Machine-learning estimates, not calculations

| Compound | Functional | Remark | Work of separation [J/m²] |
|---|---|---|---|
| NaCl-type ErAs (100) on tetragonal Si3Ge (210) [diamond structure (310)] | ML-predicted r2SCAN+rVV10 | this method failed a lab check: work of separation | 1.24 |
| P63/mmc NiSb(10-11) on P-3m1 ZrS2(0001) | ML-predicted r2SCAN+rVV10 | this method failed a lab check: work of separation | 1.03 |
| orthorhombic CuTe (001) on orthorhombic RbO (011) | ML-predicted r2SCAN+rVV10 | this method failed a lab check: work of separation | 0.3 |
| Mo(110) on RhSi(110) (FeSi structure) | ML-predicted r2SCAN+rVV10 | this method has passed no lab check, and failed one on pairs that react | 4.04 |